Surrogate-model predictions

monoclinic ZrO₂ [P2₁/c], (Lu_Zr–Oᵢ) defect complex; ML-estimated HSE06; binding energy (positive if they attract) (Fermi level at the conduction band's bottom) -0.12 eV
4H-SiC [P63mc], Cl on Si's site next to In on Si's site; ML-predicted HSE06; binding energy (positive if they attract) (Cl_Si(-1) + In_Si(-1) → Cl_Si–In_Si(-2)) 0.09 eV
GaN (gallium nitride), (Sn_Ga–Clᵢ) defect complex; ML-predicted HSE06; binding energy (positive if they attract) (Sn_Ga(+1) + Cl_i(-1) → Sn_Ga–Cl_i(0)) 0.6 eV
zinc-blende CdTe [F-43m], As on Te's site next to I on Te's site; estimated HSE06; binding energy (positive if they attract) (As_Te(-1) + I_Te(+1) → As_Te–I_Te(0)) 0.37 eV